| compound | symmetry | functional | remark | result |
|---|---|---|---|---|
| Na4VO4(OH) | Pnma | ML-r2SCAN meta-GGA | without LO-TO splitting | highest Γ-point phonon frequency 3471 1/cm |
| La$_{12}$ZnFe$_{11}$Ir | P4/mmm | ML-r2SCAN meta-GGA | - | room-temperature resistivity 119 μΩ·cm |